1. monoclinic POAs9 (space group P21/c, No. 14), (100) facet: ML-r2SCAN+rVV10 ionization energy 5.24 eV
2. rhombohedral Tl3UGe2Te6 (space group R-3, No. 148), (10-11) facet: ML-r2SCAN+rVV10 ionization energy 4.76 eV
3. monoclinic CsNd(CO3)2 (space group C2/c, No. 15), (11-2) facet: ML-r2SCAN+rVV10 (remark: 4f levels left out) ionization energy 5.96 eV
4. KRbZnBr4 (space group Immm), (011) surface: ML-DFT-r2SCAN ionization energy 6.44 eV
5. tetragonal CaZnSi2P4 (space group I-4, No. 82), (101) facet: ML-DFT-r2SCAN ionization energy 4.70 eV
6. monoclinic ordered CsIn0.5Al0.5Se2 (space group C2, No. 5), (100) facet: ML-DFT-r2SCAN ionization energy 5.06 eV
7. rhombohedral NaNbO3 (space group R-3c, No. 167), (01-18) facet: ML-DFT-r2SCAN ionization energy 6.65 eV
8. monoclinic Li4Be3O5 (space group C2, No. 5), (201) facet: ML-r2SCAN+U+rVV10 ionization energy 4.98 eV
9. monoclinic NiFe2(PO4)2 (space group P21/c, No. 14), (001) facet: ML-r2SCAN+U ionization energy 5.64 eV
10. orthorhombic MnS4Cl2F2 (space group Pbcm, No. 57), (010) facet: ML-r2SCAN+rVV10 ionization energy 6.59 eV
11. orthorhombic Cs2LiCl3 (space group Cmcm, No. 63), (131) facet: ML-r2SCAN+rVV10 ionization energy 6.10 eV
12. monoclinic Cs3HTe2 (space group P21/c, No. 14), (010) facet: ML-r2SCAN+rVV10 ionization energy 3.31 eV